Output of a DFT surrogate for known or invented materials:

compound	space group	theory	result
S9N8O3	Pnma, no. 62	ML-HSE06	estimated band-gap energy 2.78 eV
Tl(10-10)/1L-arsenene	-	ML-r2SCAN+rVV10	unrelaxed interfacial cleavage energy 0.42 J/m2
LaCuO2	P21/m, no. 11	ML-r2SCAN+U+rVV10	K0 94 GPa
Ra8MgNi7F32	P1, no. 1	ML-r2SCAN+U	modulus of elasticity in shear 28.5 GPa